{"compound": "In0.4375Ga0.5625As0.75Sb0.25/In0.4375Al0.125Ga0.4375As0.9375P0.0625 heterojunction, strained to InP (110)", "method": "ML-HSE06+SOC", "remark": "this method failed a lab check", "E_c(In0.4375Al0.125Ga0.4375As0.9375P0.0625) - E_c(In0.4375Ga0.5625As0.75Sb0.25) [eV]": -0.01}
{"compound": "In0.3125Ga0.6875As/Al0.9375Ga0.0625P heterojunction, strained to InP (001)", "method": "ML-HSE06+SOC", "remark": "this method failed a lab check", "E_c(Al0.9375Ga0.0625P) - E_c(In0.3125Ga0.6875As) [eV]": 0.24}
{"compound": "In0.25Ga0.75As0.6875Sb0.3125/In0.1875Al0.8125As0.6875Sb0.3125 heterojunction, strained to InP (001)", "method": "ML-HSE06+SOC", "remark": "this method failed a lab check", "E_c(In0.1875Al0.8125As0.6875Sb0.3125) - E_c(In0.25Ga0.75As0.6875Sb0.3125) [eV]": 0.71}
{"compound": "In0.5Ga0.5As/In0.375Al0.625As heterojunction, strained to AlAs (001)", "method": "ML-HSE06+SOC", "remark": "this method failed a lab check", "E_c(In0.375Al0.625As) - E_c(In0.5Ga0.5As) [eV]": 0.63}
{"compound": "Hg0.6875Cd0.0625Mg0.25S0.875Se0.125/In0.125Al0.8125Ga0.0625As0.625P0.25Sb0.125 heterojunction, strained to AlAs (001)", "method": "ML-HSE06+SOC", "remark": "this method failed a lab check", "E_c(In0.125Al0.8125Ga0.0625As0.625P0.25Sb0.125) - E_c(Hg0.6875Cd0.0625Mg0.25S0.875Se0.125) [eV]": 1.21}
{"compound": "MgS0.875Te0.125/In0.75Al0.25P heterojunction, strained to AlAs0.375Sb0.625 (001)", "method": "ML-HSE06+SOC", "remark": "this method failed a lab check", "E_c(In0.75Al0.25P) - E_c(MgS0.875Te0.125) [eV]": -0.56}
{"compound": "GaAs0.5Sb0.5/In0.125Al0.75Ga0.125As0.625Sb0.375 heterojunction, strained to InP (001)", "method": "ML-HSE06+SOC", "remark": "this method failed a lab check", "E_c(In0.125Al0.75Ga0.125As0.625Sb0.375) - E_c(GaAs0.5Sb0.5) [eV]": 0.46}
{"compound": "Al0.25Ga0.75As0.6875P0.3125/AlAs heterojunction, strained to GaSb (001)", "method": "ML-HSE06+SOC", "remark": "this method failed a lab check", "E_c(AlAs) - E_c(Al0.25Ga0.75As0.6875P0.3125) [eV]": 0.24}
{"compound": "Si/Cd0.625Mg0.375S heterojunction, strained to GaAs (001)", "method": "ML-HSE06+SOC", "remark": "this method failed a lab check", "E_c(Cd0.625Mg0.375S) - E_c(Si) [eV]": 0.20}
{"compound": "Al0.9375Ga0.0625As0.4375Sb0.5625/Al0.4375Ga0.5625Sb heterojunction, strained to GaAs (001)", "method": "ML-HSE06+SOC", "remark": "this method failed a lab check", "E_c(Al0.4375Ga0.5625Sb) - E_c(Al0.9375Ga0.0625As0.4375Sb0.5625) [eV]": 0.03}
{"compound": "InP/In0.875Ga0.125As heterojunction, strained to InAs (001)", "method": "ML-HSE06+SOC", "remark": "this method failed a lab check", "E_c(In0.875Ga0.125As) - E_c(InP) [eV]": -0.47}
{"compound": "AlAs0.8125Sb0.1875/Zn0.9375Mg0.0625Se heterojunction, strained to ZnSe (001)", "method": "ML-HSE06+SOC", "remark": "this method failed a lab check", "E_c(Zn0.9375Mg0.0625Se) - E_c(AlAs0.8125Sb0.1875) [eV]": -0.05}
{"compound": "In0.3125Al0.6875P/In0.0625Al0.75Ga0.1875As heterojunction, strained to GaAs (110)", "method": "ML-HSE06+SOC", "remark": "this method failed a lab check", "E_c(In0.0625Al0.75Ga0.1875As) - E_c(In0.3125Al0.6875P) [eV]": 0.16}
{"compound": "Al0.5625Ga0.4375As/AlAs0.625P0.375 on GaAs(001)", "method": "ML-HSE06+SOC", "remark": "this method failed a lab check", "E_c(AlAs0.625P0.375) - E_c(Al0.5625Ga0.4375As) [eV]": -0.42}
{"compound": "Zn0.6875Cd0.3125Se/ZnS0.6875Te0.3125 heterojunction, strained to Zn0.875Cd0.125Se (001)", "method": "ML-HSE06+SOC", "remark": "this method failed a lab check", "E_c(ZnS0.6875Te0.3125) - E_c(Zn0.6875Cd0.3125Se) [eV]": 0.41}
{"compound": "Zn0.75Cd0.25S0.75Te0.25/MgS on GaAs(001)", "method": "ML-HSE06+SOC", "remark": "this method failed a lab check", "E_c(MgS) - E_c(Zn0.75Cd0.25S0.75Te0.25) [eV]": 0.76}